# Predictions of a model fitted to DFT for materials that may not exist (not simulated directly)

[ML-r2SCAN with HSE06 band edges] Na5Pr4Si4O16F (space group I-4), N on O's site, in the growth that favours it most (remark: further charges may be stable): formation energy (EF = Eg/2) = 1.59 eV
[ML-r2SCAN with HSE06 band edges] SnBeCu₂Se₄ (space group I4̄), He in an interstitial position, at the allowed chemical potentials that minimize its formation energy (remark: further charges may be stable): formation energy (EF = Eg/2) = 1.55 eV
[ML-r2SCAN with HSE06 band edges] MgCs₂S₃ (space group Cc), S vacancy, at the allowed chemical potentials that minimize its formation energy (remark: further charges may be stable): formation energy (EF = Eg/2) = 0.44 eV
[ML-r2SCAN+rVV10 with HSE06 band edges] Mg₃AsCl₃ (space group Pm3̄m), As vacancy, at the allowed chemical potentials that minimize its formation energy (remark: further charges may be stable): formation energy (EF = Eg/2) = 1.15 eV